Compound	Space group	Method	SOC-corrected formation energy [eV atom⁻¹]
BaHfSb	P4/nmm	ML-r2SCAN+rVV10	-0.76